A fitted model's guesses (not simulated directly):

[ML-PBEsol] Hf8Nb3BSb6 (P63/mcm): average volume per atom = 19.4 Å3/atom
[ML-r2SCAN + spin-orbit coupling] C4H5ZnN2O4P (P21/c): spin-splitting coefficient αCB = 0.0000 eV Å
[ML-r2SCAN+rVV10] Br6 Cl1 F2 Nd3 (Pccm): energy separation between the two lowest conduction bands = 0.05 eV
[ML-r²SCAN] Al2 Hf1 Pd4 Y1 (P-6m2): average elastic wave velocity vm = 2.56 km/s
[ML-r²SCAN] Pd4 Sn4 Sr1 (I4/m): unscreened Drude ħω_p = 2.99 eV
[ML-r²SCAN] Cr3 Fe8 Ga9 Rh27 Si1 (P4/mmm): R at λ = 550 nm = 58.4 %
[ML-r²SCAN] Co6 Ge4 Sc1 (P-6m2): small-sphere absorption in water over the 400–700 nm range = 14.2 μm²/μm³
[ML-r²SCAN] CaSb2O6 (calcium metaantimonate) (P-31m): position of the strongest infrared absorption band = 507 cm-1
[ML-r²SCAN] Cr3 In2 Ni1 Se8(10-11) (R-3m): direction-averaged surface stress (tensile positive) = 0.24 N/m
[ML-r²SCAN] Y2InGa2BO9 (P21), at 300 K: median velocity of the phonons responsible for heat conduction = 3.08 km/s
[ML-r2SCAN+rVV10] Ge2 P2 Zn1 (P-3m1): lowest plasmon energy = 17.1 eV
[ML-r²SCAN] Ca1 Mg1 Pd2 (P4/mmm): R at λ = 450 nm = 51.7 %